Within ML-r2SCAN, the strontium sodium sulfide SrNa2S2 (space group P-3m1) is found to have a CBM effective mass of 0.37 m0.

Al4H18C15N6O2 (space group P1) was studied in ML-r²SCAN+rVV10, where its CBM effective mass equals 5.4 m0.

Within ML-r²SCAN+U, MnCrBi2O8 (space group Cmmm) is found to have a CBM effective mass of 0.63 m0.

Within ML-r²SCAN+rVV10, CsBiO2F (space group P2_1/m) is found to have a CBM effective mass of 0.95 m0.